Machine-learning estimates, not calculations

Q: What does ML-HSE06 give for the H_i-Si_i pair in silicon?
A: The complex binding energy for total charge +1 is 2.53 eV.

Q: What does estimated HSE06 give for the Ga_Al-P_Al complex in α-Al2O3?
A: The binding energy (attraction positive) for Ga_Al(0) + P_Al(+2) → Ga_Al–P_Al(+2) is 0.07 eV.

Q: What does ML-predicted HSE06 give for one Na atom in place of a host Si atom immediately neighbouring a single Hf atom replacing Si in ZrSiO4 in I41/amd?
A: The binding energy (attraction positive) for Hf_Si(0) + Na_Si(-3) → Hf_Si–Na_Si(-3) is 0.12 eV.

Task: estimate the estimated HSE06 result for the P_Si-Cr_i pair in β-Si3N4.
Answer: energy gain upon P_Si(+1) + Cr_i(+2) → P_Si–Cr_i(+3) -1.25 eV

Q: What does estimated HSE06 give for the W-on-B substitution adjacent to S substituting for N in BN in F-43m?
A: The charge-conserving binding energy for S_N(+1) + W_B(-1) → S_N–W_B(0) is 1.75 eV.

Task: estimate the ML-HSE06 result for a complex of the Ta-on-Hf substitution and Cr at an interstitial site at nearest-neighbour separation in monoclinic HfO2.
Answer: binding energy of the neutral pair 0.56 eV

Task: estimate the ML-HSE06 result for the 1NN complex of Ti substituting for Ga with the Ga_As substitutional defect in zinc-blende GaAs in F-43m.
Answer: pair binding energy for a Fermi level at the conduction band's bottom 0.4 eV

Task: estimate the estimated HSE06 result for N on O's site next to W on La's site in hexagonal La2O3.
Answer: binding energy for N_O(-1) + W_La(-3) → N_O–W_La(-4) 0.18 eV

Q: What does estimated HSE06 give for the Be_Zn-W_In pair in InGaZnO4 in P2/m (an ordered alloy)?
A: The binding energy of the +3 complex is 0.16 eV.

Task: estimate the estimated HSE06 result for Sr substituting for Si and P substituting for Si on neighbouring sites in quartz (SiO2) in P3221.
Answer: energy released by the reaction P_Si(+1) + Sr_Si(0) → P_Si–Sr_Si(+1) 1.19 eV

Q: What does ML-HSE06 give for lanthanum on the gallium site paired with zinc on the gallium site in wurtzite GaN in P63mc?
A: The neutral-state association energy is 0.56 eV.

Task: estimate the estimated HSE06 result for Ca substituting for In and an interstitial H atom side by side in bixbyite In2O3 in Ia-3.
Answer: charge-neutral pair binding energy 2.73 eV

Q: What does ML-predicted HSE06 give for one Mo atom in place of a host Ga atom immediately neighbouring substitutional As on the In site in In0.5Ga0.5As, with In and Ga in alternate (001) planes (the real alloy is mostly random)?
A: The binding energy of the pair in charge state +1 is 0.36 eV.

Q: What does ML-estimated HSE06 give for a single F atom replacing O paired with Ba at a site normally held by Ti at nearest-neighbour distance in anatase TiO2?
A: The reaction energy gain for Ba_Ti(+1) + F_O(+1) → Ba_Ti–F_O(+2) is 0.34 eV.

Task: estimate the ML-predicted HSE06 result for the Sb_Zr-Si_Zr complex in m-ZrO2.
Answer: binding energy (attraction positive) for Sb_Zr(-1) + Si_Zr(-1) → Sb_Zr–Si_Zr(-2) 0.14 eV

Task: estimate the surrogate HSE06 result for S on O's site next to a vacancy of O in antiferrodistortive SrTiO3.
Answer: binding energy (positive if they attract) (between neutral defects) 0.21 eV

Q: What does ML-predicted HSE06 give for a N_i interstitial beside substitutional Cl on the C sublattice in 4H-SiC?
A: The equilibrium binding energy at the valence band's top is -0.91 eV.

Q: What does ML-predicted HSE06 give for Be occupying one Al site next to Fe at an interstitial site in zinc-blende AlAs in F-43m?
A: The fixed-charge binding energy for Be_Al(-1) + Fe_i(+2) → Be_Al–Fe_i(+1) is 1.12 eV.

Q: What does ML-predicted HSE06 give for Ti at a site normally held by Ca as a nearest neighbour of Al occupying one Ca site in CaF2 in Fm-3m?
A: The binding energy when E_F lies at the conduction band's bottom is 0.38 eV.

Task: estimate the surrogate HSE06 result for Ge substituting for In adjacent to substitutional P on the In site in zinc-blende InP.
Answer: pair binding energy for a Fermi level at the conduction band's bottom 0.2 eV

Task: estimate the ML-HSE06 result for Ge on Ga's site next to K on Ga's site in zinc-blende GaP in F-43m.
Answer: binding energy (positive if they attract) (Ge_Ga(+1) + K_Ga(0) → Ge_Ga–K_Ga(+1)) 0.34 eV

Q: What does estimated HSE06 give for interstitial C and Lu substituting for W on neighbouring sites in 2H-WSe2?
A: The binding energy with pair and constituents neutral is 2.64 eV.

Q: What does surrogate HSE06 give for the Co_i-F_i pair in β-Ga2O3?
A: The binding energy associated with Co_i(+2) + F_i(0) → Co_i–F_i(+2) is 0.34 eV.

Q: What does estimated HSE06 give for a single Na atom replacing Mg directly beside the Mn interstitial in B1 MgO?
A: The binding energy (positive if they attract) (Na_Mg(-1) + Mn_i(+3) → Na_Mg–Mn_i(+2)) is 1.6 eV.